La$_{2}$O$_{2}$Se (lanthanum oxyselenide) (space group No. 164) by ML-r2SCAN -> clamped-ion dielectric permittivity ε(∞) 5.17
Li2Y2CO2 (space group R-3m) by ML-PBEsol -> clamped-ion dielectric permittivity ε(∞) 9.3
LuBi17Sc6O36 (space group P1) by ML-r2SCAN -> high-frequency dielectric constant ε$_{∞}$ (r2SCAN) 5.32
BaCa$_{3}$O$_{4}$ (space group No. 221) by ML-HSE06 -> clamped-ion dielectric permittivity ε(∞) 3.53
Rb$_{7}$Pu$_{7}$GeSe$_{31}$ (space group No. 6) by ML-r2SCAN and r2SCAN+rVV10 -> clamped-ion dielectric permittivity ε(∞) 7.10
CsAgPb2Cl6 (space group P21/c) by ML-HSE06 -> clamped-ion dielectric permittivity ε(∞) 3.74
AgCaInSe$_{3}$ (space group No. 21) by ML-HSE06 -> clamped-ion dielectric permittivity ε(∞) 6.14
KHSi$_{2}$O$_{5}$ (space group No. 62) by ML-HSE06 -> clamped-ion dielectric permittivity ε(∞) 2.25
ZnPtS$_{2}$ (space group No. 148) by ML-r2SCAN -> high-frequency dielectric constant ε$_{∞}$ (r2SCAN) 10.2
CsBH4 (space group P42/nmc) by ML-HSE06 -> clamped-ion dielectric permittivity ε(∞) 2.36
Fe$_{6}$TeO$_{12}$ (space group No. 148) by ML-HSE06 -> clamped-ion dielectric permittivity ε(∞) 5.32
LiMnVO$_{4}$ (space group No. 62) by ML-HSE06, on the structure from r2SCAN+U -> clamped-ion dielectric permittivity ε(∞) 4.01